ZrPdGe [P63/m]
functional: ML-r2SCAN
highest plasma frequency: 1.83 eV

RuTa2Pd2 [I4/mmm]
functional: ML-r2SCAN
permittivity at 633 nm (ε1): 9.1

TaSmNaRbO5 [P4/nmm]
functional: ML-r2SCAN
electron mass (in the ab plane): 0.68 m_e

PtCrHf14 [P4/mmm]
functional: ML-r2SCAN
absorption of a small sphere in water (700 to 1350 nm): 4.59 μm²/μm³